# Approximate values from a learned model for materials that may not exist (not first-principles results)

crystal	symmetry	system	functional	remark	result
amorphous As8Sb9Se74Te9	-	-	ML-HSE06	a learned potential made the glass	estimated gap without tail states 1.69 eV
film of Ta₂Co on diamond(001)	-	-	ML-r2SCAN with HSE06 band edges	this method failed a lab check	electron barrier 4.08 eV
L12 CuAu₃(111)/tetragonal Ga₂AsP(100) [zincblende (110)]	-	-	ML-r2SCAN+rVV10 with HSE06 band edges	this method failed a lab check	electron barrier 1.11 eV
orthorhombic Nb₂Pd₃Se₈	Pbam	Sb-for-Se substitution	ML-r2SCAN with HSE06 band edges	further charges may be stable	transition level above valence band (+1/0) 0.22 eV
Pt₃Ba–a-ZrO₂ interface, with 4.5 interfacial O atoms per nm²	-	-	ML-r2SCAN	a learned potential made the glass	unrelaxed work of separation 2.54 J/m²
orthorhombic Ta₄TiBe₂SnS₁₂	Cmm2	-	ML-r2SCAN+rVV10	-	formation energy -1.16 eV/atom
I-4 ZnGa2Se4(100) on Pm-3m Sr3BiN(100)	-	-	ML-r2SCAN+rVV10 with HSE06 band edges	-	valence offset (film less substrate) -1.69 eV
monoclinic VCo₂Sn₅F₁₆	C2/c	-	ML-PBEsol+U	without LO-TO splitting	highest zone-center phonon 505 cm-1
orthorhombic Ca₂NiIrC₂	Pmmm	-	ML-HSE06	-	estimated band gap 0.00 eV
cubic Ra₂ScOsO₆	Fm-3m	neutral O vacancy, O-rich	ML-r2SCAN	-	formation energy 5.01 eV
orthorhombic Ba₂CaSb₂	Cmc2₁	Sb vacancy	ML-DD-RSH-CAM	further charges may be stable	transition level above valence band (+1/0) 1.64 eV
hexagonal elemental manganese	P6/mmm	-	ML-PBEsol + spin-orbit coupling	-	resistivity at 300 K 90 μΩ cm
film of VRh₃ on AlN(0001)	-	-	ML-r2SCAN with HSE06 band edges	this method failed a lab check	electron barrier 3.31 eV
Ca8Hg16Cd7ZnS32	I-42m	-	ML-HSEsol	-	estimated band gap 1.82 eV
film of Au₃In on AlP(001)	-	-	ML-r2SCAN	-	interface energy 0.51 J/m²
tetragonal LiBeAs	P4/nmm	-	ML-r2SCAN	-	hole mass 0.41 m_e
interface of InₓGa₁₋ₓAs (x = 0.8125) with Al₀.₆₂₅Ga₀.₃₇₅As₀.₇₅Sb₀.₂₅, (001) orientation, at the in-plane lattice constant of InP	-	-	ML-HSE06 + spin-orbit coupling	this method failed a lab check	hole barrier from the first layer into the second 0.07 eV
film of TiAl₂ on Si(111), with Zn segregation	-	-	ML-r2SCAN	-	interface energy 0.95 J/m²
non-crystalline Si₂₁.₈Al₅.₆Sc₄.₉Ti₂.₈O₆₄.₉	-	-	an ML model of a learned potential	-	density 2.47 g/cm³
monoclinic Pb₂₃Hf₄GeO₃₂	Cm	-	ML-r2SCAN	-	estimated band gap 1.97 eV
a-Al₀.₈Zn₀.₂O₁.₀₂N₀.₂₅ in contact with 4H-SiC	-	-	ML-r2SCAN with hybrid band edges	a learned potential made the glass; this method failed a lab check	electron barrier 0.10 eV
amorphous Bi9As6Se23S62	-	-	ML-r2SCAN+rVV10	a learned potential made the glass	density 3.27 g/cm³
orthorhombic BaSc₂Te₄	Pnma	Al-for-Te substitution, in the growth that favours it most	ML-r2SCAN+rVV10 with HSE06 band edges	further charges may be stable	formation energy with Fermi level in mid gap 2.51 eV
monoclinic ScHf₃C₄(011) surface	P2/c	-	ML-r2SCAN	-	surface energy 2.53 J/m2